Q: What does an ML model of the study of a defect (r²SCAN, against HSE06's band edges) give for W incorporated on the Nb sublattice (W_Nb) in lithium tantalum niobium oxide Li8TaNb7O24 (R3) (remark: further charges may be stable)?
A: The defect formation energy at mid-gap under the most favorable growth conditions is -1.63 eV.

Task: estimate the ML-r²SCAN with HSE06 band edges result for Er on Cs's site in CsErO2 (R-3m) (in the growth that favours it most) (remark: further charges may be stable).
Answer: ΔHf (EF = E_VBM + Eg/2) 1.50 eV

Task: estimate the ML-r²SCAN+rVV10 with HSE06 band edges result for a Cu monovacancy (V_Cu) in CuHgSeBr (Pmma) (in the growth limit that most favours this defect) (remark: further charges may be stable).
Answer: ΔHf (EF = E_VBM + Eg/2) 0.05 eV

Q: What does ML-r²SCAN with HSE06 band edges give for interstitial O (O_i) in magnesium gallium titanium oxide MgGa2Ti2O8 (P21/c) (in the growth limit that most favours this defect) (remark: further charges may be stable)?
A: The ΔHf (EF = E_VBM + Eg/2) is 2.58 eV.

Task: estimate the ML model of the study of a defect (r²SCAN, against HSE06's band edges) result for Zn in an interstitial position (Zn_i) in calcium tin oxide Ca6Sn2O (Fm-3m) (remark: further charges may be stable).
Answer: defect formation energy at mid-gap under the most favorable growth conditions 2.59 eV

Q: What does an ML model of the study of a defect (r²SCAN+rVV10, against HSE06's band edges) give for H in an interstitial position (H_i) in strontium scandium titanium sulfide SrSc2TiS6 (C2/m) (remark: further charges may be stable)?
A: The defect formation energy at mid-gap under the most favorable growth conditions is 0.68 eV.

Q: What does ML-r²SCAN with HSE06 band edges give for Al on Zn's site in Hg2CdZnS4 (I-42m) (in the growth that favours it most) (remark: further charges may be stable)?
A: The ΔHf (EF = E_VBM + Eg/2) is -0.51 eV.

Q: What does ML-r²SCAN with HSE06 band edges give for Zn incorporated on the As sublattice (Zn_As) in Ag4SbAs3Se12 (R3c) (in the growth limit that most favours this defect) (remark: further charges may be stable)?
A: The ΔHf (EF = E_VBM + Eg/2) is 0.81 eV.